GaAs/AlP0.875Sb0.125 (substrate: GaP0.375Sb0.625(001)) was studied in ML-HSE06+SOC (remark: this method failed a lab check), where its electron barrier from the first layer into the second layer equals 0.02 eV.
C26H12As4Ag2 in P-1 was studied in ML-r²SCAN+rVV10, where its hole effective mass mh* equals 2.19 mₑ.
Within ML-DFT-r2SCAN, Ca5Cu3Ge2Pt5 in P4mm is found to have a bulk modulus B0 of 83 GPa.
I41/amd YSi2(001) on Pnma GeSe(100) was studied in ML-r²SCAN+rVV10 with HSE06 band edges (remark: this method failed a lab check), where its Schottky barrier to the conduction band equals 0.74 eV.
Within ML-r²SCAN+rVV10, CsAs2Te4 in P1 is found to have a modulus of rigidity of 5.5 GPa.
Tb2Zn(SO4)2(TeO3)2 in P-1 was studied in ML-r²SCAN+U and HSE06, where its static dielectric constant equals 9.3.
A neutral N vacancy in CaIrPN in P-62m (N-rich) was studied in ML-DFT-r2SCAN, where its E_f equals 1.41 eV.
Within ML-r²SCAN+rVV10, amorphous Ni55Y27Ti18 oxide (remark: a learned potential made the glass) is found to have a formation energy of -2.70 eV per atom.
Within ML-DFT-r2SCAN, a-SiO2/(Tc,Zr)Ox/a-HfO2 (Tc:Zr = 75:25 in the interlayer) (remark: a learned potential made the glass; this method failed a lab check; the HfO2 is largely crystalline) is found to have a threshold voltage shift ΔVth of -0.179 V.
GaAs0.5Sb0.5/In0.0625Ga0.9375As0.3125Sb0.6875 (substrate: GaSb(001)) was studied in ML-HSE06+SOC (remark: this method failed a lab check), where its electron barrier from the first layer into the second layer equals 0.08 eV.
amorphous SiO2/HfO2 with an oxide layer of Mo, at 10.9×10¹⁴ cations/cm² was studied in ML-DFT-r2SCAN (remark: a learned potential made the glass; this method failed a lab check; the HfO2 is largely crystalline), where its threshold voltage shift ΔVth equals -0.245 V.
Within ML-DFT-r2SCAN, Gd2Te4O11 in C2/c is found to have an electronic contribution to the dielectric constant of 4.44.